Estimated by a model fitted to DFT

ML-r2SCAN+rVV10 gives a bcc Nb(100)/tetragonal Nb5Si3(100) stack a work of separation of 4.36 J/m².